Within ML-r2SCAN meta-GGA, Ni6SiAs (space group Cmcm) is found to have a bulk elastic modulus of 213 GPa. amorphous Ge oxynitride with 37% N was studied in ML-HSE06 hybrid DFT (remark: a learned potential made the glass), where its predicted Eg including tail states equals 3.31 eV. Within ML-r2SCAN+rVV10 with HSE06 band edges, a Ni(001)/LaScO3(010) (orthorhombic perovskite type) stack is found to have a φBn of 3.09 eV. Within ML-r2SCAN+rVV10 with HSE06 band edges, hexagonal close-packed Os(0001)/cubic GaP(111)B (remark: this method failed a lab check) is found to have a φBn of 1.26 eV. Within ML-r2SCAN meta-GGA, amorphous Y–Si–Sr–O–N (15.8 at.% Y, 14.1 at.% Si, 11.6 at.% Sr, 47.9 at.% O and 10.5 at.% N) (remark: a learned potential made the glass) is found to have a predicted Eg including tail states of 3.23 eV. Within ML-HSE06 with spin–orbit coupling, In0.75Al0.25As/In0.9375Al0.0625As on AlAs0.3125Sb0.6875(001) (remark: this method failed a lab check) is found to have an electron barrier from In0.75Al0.25As into In0.9375Al0.0625As of -0.25 eV. a-TiO2 on a GaP substrate was studied in ML-r2SCAN with hybrid band edges (remark: a learned potential made the glass; this method failed a lab check), where its conduction-band offset ΔEc (TiO2 minus GaP) equals 0.04 eV. Rb6OF4 (space group R-3c) was studied in ML-r2SCAN meta-GGA, where its shear elastic modulus equals 11.2 GPa. tetragonal Mo5Si3(110) on α-SrTa2O6(100) was studied in ML-r2SCAN+rVV10 (remark: this method failed a lab check), where its work of separation per unit area equals 1.36 J m-2. Within ML-r2SCAN meta-GGA, Fe4CrTaHf2 (space group P-1) is found to have an E_f of -0.03 eV atom⁻¹. Within ML-HSE06 hybrid DFT, In3Cd3Al3Te9As4 (space group C2/c) is found to have a predicted electronic band gap of 1.42 eV. AlO(OH) (aluminium oxide hydroxide) (space group I4/m) was studied in ML-r2SCAN meta-GGA (remark: without LO-TO splitting), where its highest optical phonon frequency at Γ equals 3552 cm-1. a HfC/CdSe(10-10) Schottky contact was studied in ML-r2SCAN with HSE06 band edges (remark: this method failed a lab check), where its φBn equals -0.20 eV. Within ML-HSE06 with spin–orbit coupling, the Ga0.5625In0.4375As–Al0.625In0.375As heterointerface grown on GaSb(001) (remark: this method failed a lab check) is found to have a hole barrier from In0.4375Ga0.5625As into In0.375Al0.625As of 0.29 eV. Within ML-r2SCAN meta-GGA, a (0001)-oriented surface of SnCo6In9VLa27 (space group P-3m1) is found to have a surface energy per unit area of 0.79 J m-2. a Pt/F-terminated diamond(100) Schottky contact was studied in ML-r2SCAN meta-GGA, where its areal energy density of the interface equals -2.42 J m-2. Pt2CoS4 (space group Imma) was studied in ML-r2SCAN meta-GGA, where its E_f equals -0.42 eV atom⁻¹. HgLi2SeS (space group P3m1) was studied in ML-r2SCAN meta-GGA, where its electronic dielectric constant equals 6.01. Within ML-r2SCAN meta-GGA, amorphous Lu–Ti–O (23 at.% Lu, 14.1 at.% Ti and 62.8 at.% O) (remark: a learned potential made the glass) is found to have a static relative permittivity of 18.9. Within ML-HSE06 on a learned potential's paths, Sr migration by the vacancy mechanism in Sr2Mn3O9 (space group P21) (charge: 2, path: the easiest) is found to have a migration energy ΔEm of 1.47 eV. Within ML-r2SCAN with hybrid band edges, amorphous Er0.5Ga0.5O0.91N0.39 on monolayer WS2 (remark: a learned potential made the glass; this method failed a lab check; 4f levels left out) is found to have a conduction-band offset ΔEc (Er0.5Ga0.5O0.91N0.39 minus WS2) of 1.61 eV. Within ML-r2SCAN meta-GGA, the (011) surface of La2GaP (space group Cmcm) is found to have a WF of 2.94 eV. Ru7Ir4CuGa12 (space group P4/mmm) was studied in ML-r2SCAN meta-GGA, where its bare plasma frequency ωpl equals 4.72 eV. Within ML-r2SCAN meta-GGA, ZnCrO4 (zinc chromate(VI)) (space group I4_1/amd) is found to have an E_f of -1.71 eV atom⁻¹.